formula  theory  remark  W_sep [J m-2]
FeSe2(001) [Pnnm] covered by CeO2(111) [Fm-3m]  ML-r2SCAN+rVV10  this method failed a lab check  0.97